Surrogate-model predictions

hexagonal Ti(10-10) on tetragonal Sr4As2O(001) by ML-predicted r²SCAN+rVV10 (remark: this method failed a lab check: work of separation) → work of separation 1.84 J/m²
tetragonal Ag2BaGeS4(110) on orthorhombic Li2PdO2(001) by ML-predicted r²SCAN+rVV10 → work of separation 0.54 J/m²
cubic AuZn(100) on TiSi2(010) [Fddd] by ML-predicted r²SCAN+rVV10 → work of separation 2.39 J/m²
tetragonal TiGa3(001) on rosiaite-type PbSb2O6(10-12) by ML-predicted r²SCAN+rVV10 (remark: this method failed a lab check: work of separation) → work of separation 2.37 J/m²
Pd(001)/Hf-terminated HfB2(0001) interface by ML-predicted r²SCAN+rVV10 (remark: this method has passed no lab check, and failed one on pairs that react) → work of separation 5.95 J/m²
rhombohedral NaScO2(10-14) on fluorite CaF2(111) by ML-predicted r²SCAN+rVV10 → work of separation 0.64 J/m²
rock-salt HoAs(100) on monoclinic CuAl(001) by ML-predicted r²SCAN+rVV10 → work of separation 1.79 J/m²
P4/nmm ZrSiSe(001) on Fm-3m KI(100) by ML-predicted r²SCAN+rVV10 (remark: this method failed a lab check: work of separation) → work of separation 0.27 J/m²
R-3m MgAl2Se4(0001) on P-3m1 Ag2BaS2(0001) by ML-predicted r²SCAN+rVV10 → work of separation 0.38 J/m²
I-4 ZnIn2Se4(100) on P4/nmm LaOCl(001) by ML-predicted r²SCAN+rVV10 → work of separation 0.25 J/m²
hexagonal Mg(0001) on orthorhombic Li2PdO2(001) by ML-predicted r²SCAN+rVV10 (remark: this method failed a lab check: work of separation) → work of separation 0.91 J/m²
rhombohedral Bi3Se4(0001) on hexagonal Li3P(10-10) by ML-predicted r²SCAN+rVV10 (remark: this method failed a lab check: work of separation) → work of separation 0.28 J/m²
Pnma NdRhO3(100) on Pnma SrTa2O6(100) by ML-predicted r²SCAN+rVV10 → work of separation 2.65 J/m²
Immm Rb2PtS2(001) on C2/m As2Te3(201) by ML-predicted r²SCAN+rVV10 → work of separation 0.36 J/m²
hexagonal Mg(0001) on cubic TmMg(110) by ML-predicted r²SCAN+rVV10 → work of separation 1.68 J/m²
cubic ZrB12(111) on cubic TbHg(110) by ML-predicted r²SCAN+rVV10 → work of separation 3.46 J/m²
tetragonal AgGaS2(101) on cubic NbRuSb(110) by ML-predicted r²SCAN+rVV10 → work of separation 1.71 J/m²
tetragonal BaNb4O6(100) on cubic HfW2(100) by ML-predicted r²SCAN+rVV10 → work of separation 3.63 J/m²
cubic LaTe(100) on cubic Sc4C3(100) by ML-predicted r²SCAN+rVV10 (remark: this method failed a lab check: work of separation) → work of separation 1.24 J/m²
tetragonal Hf5Te4(110) on rhombohedral LaCuO3(01-12) by ML-predicted r²SCAN+rVV10 → work of separation 4.88 J/m²
bcc K(111) on tetragonal Y2BiO2(001) by ML-predicted r²SCAN+rVV10 → work of separation 1.29 J/m²
Pt3Sn(111)/C-terminated Ti3AlC(001) interface by ML-predicted r²SCAN+rVV10 (remark: this method has passed no lab check, and failed one on pairs that react) → work of separation 3.52 J/m²
hcp Lu(10-10) on orthorhombic NiGe(101) by ML-predicted r²SCAN+rVV10 → work of separation 3.49 J/m²
orthorhombic HfSi2(010) on ferroelectric orthorhombic ZrO2(100) by ML-predicted r²SCAN+rVV10 (remark: this method failed a lab check: work of separation) → work of separation 2.46 J/m²
hexagonal Ho(0001) on hexagonal BeO(0001)A by ML-predicted r²SCAN+rVV10 (remark: this method failed a lab check: work of separation) → work of separation 1.95 J/m²
C40 NbGe2(0001) on rhombohedral Bi3Se4(0001) by ML-predicted r²SCAN+rVV10 → work of separation 1.33 J/m²
P-6m2 LiPd(10-11) on P-62m Pd2Si(11-21) by ML-predicted r²SCAN+rVV10 → work of separation 2.86 J/m²
tetragonal PdHg(101) on monoclinic As2Te3(001) by ML-predicted r²SCAN+rVV10 (remark: this method failed a lab check: work of separation) → work of separation 0.87 J/m²
hexagonal Nb3Se4(10-10) on hexagonal AuSn(10-11) by ML-predicted r²SCAN+rVV10 → work of separation 1.25 J/m²
C15 MgCu2(110) on CrB-type TaB(010) by ML-predicted r²SCAN+rVV10 → work of separation 4.33 J/m²
trigonal Sc2C(0001) on trigonal CaMg2As2(0001) by ML-predicted r²SCAN+rVV10 (remark: this method failed a lab check: work of separation) → work of separation 1.36 J/m²
Ni(001)/BaWO4(001) interface by ML-predicted r²SCAN+rVV10 (remark: this method failed a lab check: a work of adhesion's change between two substrates) → work of separation 1 J/m²